Values estimated by a neural network for known or invented materials (not simulated directly)

MoAgPtY2 in P4/mmm by ML-r²SCAN → stiffness coefficient c44 37.7 GPa
Ni8Ga in I4/mmm by ML-r²SCAN → stiffness coefficient c44 139.1 GPa
Ta5Al4 in P63/mcm by ML-r²SCAN → stiffness coefficient c44 85.6 GPa
Al12Zn16Zr in I-43m by ML-r²SCAN → stiffness coefficient c44 33.4 GPa
V2FeMg2O8 in I-42m by ML-r2SCAN+U → stiffness coefficient c44 53.6 GPa
TcCo4V2AsO14 in P-1 by ML-r2SCAN+U → stiffness coefficient c44 53.4 GPa
nickel(II) phosphate in P-1 by ML-r2SCAN+U → stiffness coefficient c44 56.0 GPa
NH2 in I4/mmm by ML-r²SCAN → stiffness coefficient c44 11.4 GPa
IrPtSr2As2 in Pmmm by ML-r²SCAN → stiffness coefficient c44 33.5 GPa
Co3HoSi8 in I4/m by ML-r²SCAN → stiffness coefficient c44 82.5 GPa
MgZrSc in P6_3/mmc by ML-r²SCAN → stiffness coefficient c44 35.0 GPa
Ni11Ga10La3Sr in Immm by ML-r²SCAN → stiffness coefficient c44 44.9 GPa
LiFeP2O6F2 in P21/c by ML-r2SCAN+U → stiffness coefficient c44 37.0 GPa
SnNi3Al6Hf5 in P-3m1 by ML-r²SCAN → stiffness coefficient c44 79.7 GPa
Mg12Ga14O33 in I-4 by ML-r²SCAN → stiffness coefficient c44 80.9 GPa
UCaNa2F8 in I-4m2 by ML-r2SCAN+U+rVV10 → stiffness coefficient c44 26.4 GPa
Ca2CrF8 in Imm2 by ML-r²SCAN → stiffness coefficient c44 25.5 GPa
Pd2CrPr6Se3O12 in P6_3/mmc by ML-r²SCAN → stiffness coefficient c44 38.6 GPa
Rh5Co5Ga2Mn12 in Cmmm by ML-r²SCAN → stiffness coefficient c44 111.6 GPa
MgBa2S3 in Pnma by ML-r2SCAN+rVV10 → stiffness coefficient c44 26.3 GPa
aluminium magnesium boride in Imma by ML-r²SCAN → stiffness coefficient c44 175.2 GPa
SnRh4Y2Ge3 in P-4m2 by ML-r²SCAN → stiffness coefficient c44 42.9 GPa
Sr3P3N7 in P2/c by ML-r²SCAN → stiffness coefficient c44 57.6 GPa
ZrY3N4 in Pmmn by ML-r²SCAN → stiffness coefficient c44 132.9 GPa
TaAlSrO5 in C2/c by ML-r²SCAN → stiffness coefficient c44 53.0 GPa
VAl2Sr6KN8 in P6_3/m by ML-r²SCAN → stiffness coefficient c44 39.8 GPa
Gd6Ga2FeNiAs14 in P21/c by ML-r2SCAN and HSE06 → stiffness coefficient c44 50.2 GPa
Cu4Hf2Li3 in P-42_1m by ML-r²SCAN → stiffness coefficient c44 48.2 GPa
Al2Te in I4/mmm by ML-r²SCAN → stiffness coefficient c44 21.3 GPa
Bi6ZnO20As4 in P1 by ML-r²SCAN → stiffness coefficient c44 31.8 GPa
FeKP4O12 in P2_1 by ML-r2SCAN+U → stiffness coefficient c44 32.7 GPa
RhPdBaS6 in P312 by ML-r²SCAN → stiffness coefficient c44 20.5 GPa